Estimated by a model fitted to DFT

At the estimated r²SCAN+rVV10 level, cubic AlP (111)A with a cubic LaH2 (111) overlayer (remark: this method failed a lab check: work of separation) shows a work of separation W_sep of 1.8 J/m².
At the estimated r²SCAN+rVV10 level, rhombohedral NaYS2 (0001) with a tetragonal Y2BiO2 (101) overlayer (remark: this method failed a lab check: work of separation) shows a work of separation W_sep of 1.3 J/m².